Rough figures, taken from calculations and perturbed at random

Crystal & Symmetry & Case & Theory & Remark & Result \\
\hline
wurtzite GaN & - & B on Ga's site next to In on Ga's site & approximate HSE06 & - & stabilization energy of the pair in B_Ga(+1) + In_Ga(0) → B_Ga–In_Ga(+1) 0.27 eV \\
α-quartz SiO2 & P3221 & B_Si substitution next to substitutional C on the Si sublattice & approximate HSE06 & the host may rearrange around B_Si–C_Si(+1) & binding energy (positive if they attract) (B_Si(0) + C_Si(+1) → B_Si–C_Si(+1)) 0.95 eV \\
monoclinic ZrO2 & - & Ga on Zr's site next to interstitial F & approximate HSE06 & Ga_Zr–F_i(+1) can rearrange into a lower defect; a lower state of Ga_Zr–F_i(+1) may be missing; the host may rearrange around Ga_Zr(+2); F_i(+1) can rearrange into a lower defect; F_i can rearrange into a lower defect & binding energy when E_F lies at the host's own trapped hole's level 1.83 eV \\
monoclinic HfO2 & - & complex of sulfur at an oxygen site and strontium on the hafnium site & approximate HSE06 & - & complex binding energy, S_O(0) + Sr_Hf(-2) → S_O–Sr_Hf(-2) 0.37 eV \\
silicon & - & complex of S replacing a Si atom and Se at a Si site & approximate HSE06 & - & binding energy (positive if they attract) (S_Si(0) + Se_Si(0) → S_Si–Se_Si(0)) 2.14 eV \\
InGaZnO4 & P2/m & Al_Ga-Hf_In pair, an ordered alloy & approximate HSE06 & - & stabilization energy of the pair in Al_Ga(0) + Hf_In(+1) → Al_Ga–Hf_In(+1) -0.18 eV \\
4H-SiC & P63mc & Ge on the Si sublattice with the Be-on-Si substitution as its nearest neighbour & approximate HSE06 & - & fixed-charge binding energy (q = -2) -0.15 eV \\
β-Ga2O3 & C2/m & hafnium substituting for gallium paired with lithium on the gallium site & approximate HSE06 & - & binding energy (positive if they attract) (between neutral defects) 3.95 eV \\
Hf0.5Zr0.5O2 in hafnia's polar orthorhombic form, with Hf and Zr in alternate (001) planes & - & Al on Zr's site next to W on Hf's site & approximate HSE06 & - & binding energy (positive if they attract) (Al_Zr(-1) + W_Hf(-2) → Al_Zr–W_Hf(-3)) 0.46 eV \\